Compound  Symmetry  Case  Theory  Ionization potential [eV]
Na2CeIn2O6  C2/m  (001) surface  ML-DFT-r2SCAN  3.65
tetragonal Ga$_3$CrO$_6$ (gallium chromium oxide)  I$\bar{4}$m2  (112) face  ML-r2SCAN+U  6.11